Q: What does ML-r²SCAN give for Au3Pt on amorphous ZrO2 (remark: a learned potential made the glass)?
A: The unrelaxed W_ad is 0.69 J/m2.

Task: estimate the ML-r²SCAN result for Pt3Mg in contact with a-ZrO2 (remark: a learned potential made the glass).
Answer: unrelaxed W_ad 2.23 J/m2

Task: estimate the ML-r²SCAN result for AlSc in contact with a-ZrO2 (remark: a learned potential made the glass).
Answer: unrelaxed W_ad 3.66 J/m2

Task: estimate the ML-r²SCAN result for Ti3In on amorphous HfO2 (remark: a learned potential made the glass).
Answer: unrelaxed W_ad 2.86 J/m2

Q: What does ML-r²SCAN give for crystalline Ti3Mg in contact with a-SiO2 (remark: a learned potential made the glass)?
A: The unrelaxed W_ad is 3.01 J/m2.

Task: estimate the ML-r²SCAN result for Mo3Tl on amorphous HfO2 (remark: a learned potential made the glass).
Answer: unrelaxed W_ad 0.96 J/m2

Q: What does ML-r²SCAN give for largely disordered HfRu in contact with a-ZrO2 (remark: a learned potential made the glass)?
A: The unrelaxed W_ad is 4.33 J/m2.

Q: What does ML-r²SCAN give for largely disordered Mg3Ni in contact with a-ZrO2 (remark: a learned potential made the glass)?
A: The unrelaxed W_ad is 2.52 J/m2.

Q: What does ML-r²SCAN give for crystalline NbTaN2 on amorphous HfO2 (remark: a learned potential made the glass)?
A: The unrelaxed W_ad is 1.46 J/m2.

Task: estimate the ML-r²SCAN result for Mo3Ru in contact with a-ZrO2 (remark: a learned potential made the glass).
Answer: unrelaxed W_ad 2.91 J/m2

Task: estimate the ML-r²SCAN result for crystalline Mo3PbN4 in contact with a-Al2O3, with 4.5 O/nm² at the interface (remark: a learned potential made the glass).
Answer: unrelaxed W_ad 2.72 J/m2

Q: What does ML-r²SCAN give for CoBe on amorphous ZrO2 with 2 O/nm² between them (remark: a learned potential made the glass)?
A: The unrelaxed W_ad is 3.43 J/m2.